CuI2    ML-estimated band gap    2.15 eV